Crystal  Symmetry  Case  Method  Remark  Result
Li2Ca2MgSn2Te6  R3m  interstitial H  an ML model of the study of a defect (r2SCAN+rVV10, against HSE06's band edges)  further charges may be stable  E_form (mid-gap Fermi level, growth conditions favoring the defect) 1.32 eV
Ga₈MgO₂₄V₇  P-3m1  -  ML-r2SCAN+U  -  hole effective mass 7.8 m₀
YSc3Se6  P21/m  interstitial Se, in the growth that favours it most  ML-r2SCAN with HSE06 band edges  further charges may be stable  defect formation energy at mid-gap 1.79 eV
Ag₃Ca₃Mg₂Sr₄  Fmmm  (010) surface  ML-DFT-r2SCAN  -  surface energy γ 0.50 J/m²
Mg₄Mn₄Pd₅Sn  P-6  -  ML-PBEsol+SOC  -  electron-phonon resistivity at 300 K 29.0 μΩ·cm
sodium selenide (111) with a silver zinc tin sulfide (001) overlayer  -  -  ML-r2SCAN+rVV10 with HSE06 band edges  -  valence band offset of Ag₂ZnSnS₄ with respect to Na₂Se 0.18 eV
AgSbSe  Pmn2₁  -  ML-vdW-DF-cx  -  predicted band gap E_g 0.00 eV
K₃Se₃TaTe  Pc  -  ML-HSE06 with spin-orbit coupling where it matters, averaged at 300 K  -  direction-averaged hole mass from HSE06 1.56 m₀
BPdRu₄  P4/mcc  -  ML-DFT-PBEsol  -  bulk modulus B 302 GPa
GeO₁₂Si₂Sn₃  I-42m  -  ML-DFT-r2SCAN  -  hole effective mass 3.6 m₀
B₂Pd₂Y  C2/c  (11-1) surface  ML-DFT-r2SCAN  -  work function 3.36 eV
vanadium ditelluride–monolayer tin monosulfide interface  -  -  ML-r2SCAN+rVV10  -  work per unit area to rigidly separate the interface 0.35 J/m²
Ir₃MnNb₂  P6₃/mmc  (0001) surface  ML-DFT-r2SCAN  -  surface energy γ 2.54 J/m²
Fm-3m GeTe(111) on Fm-3m Cu(111)  -  -  ML-r2SCAN+rVV10  this method failed a lab check  work of separation 1.51 J/m²
bilayer V₂AgSe₄  -  -  ML-r2SCAN+rVV10  this method failed a lab check  work of separation 0.421 J/m²
Pd5Au6Sn  Immm  (011) surface  ML-DFT-r2SCAN  -  surface energy γ 1.23 J/m²
GaS₄Sb  P2/m  (011) surface, from the bulk band edges  ML-r2SCAN+rVV10  -  ionization energy 6.31 eV
C₄Hf₇MgN₄  R3m  neutral N vacancy, N-rich  ML-DFT-PBEsol  -  energy of formation 3.55 eV
platinum (100)–monolayer bismuth oxybromide interface  -  -  ML-r2SCAN+rVV10 with HSE06 band edges  this method failed a lab check  electron Schottky barrier -0.15 eV
magnesium pyrophosphate (Mg₂P₂O₇)  P6₃22  -  ML-DFT-HSE06  -  electronic dielectric constant 2.51
ordered CoAsTe₀.₅Se₀.₅  P2₁  -  ML-r2SCAN+rVV10  -  heat of formation -0.29 eV per atom
CuMgGaTe3  Cc  -  ML-r2SCAN+rVV10  without LO-TO splitting  highest optical phonon frequency at Γ 273 cm-1
AuBaLaSe₂Te  Cmcm  K-for-Ba substitution, in the growth that favours it most  ML-r2SCAN+rVV10 with HSE06 band edges  further charges may be stable  defect formation energy at mid-gap -0.23 eV
a-(Si₀.₆Ge₀.₂₇Zr₀.₁₃)O₂  -  -  ML-r2SCAN+rVV10  a learned potential made the glass  E-modulus 60 GPa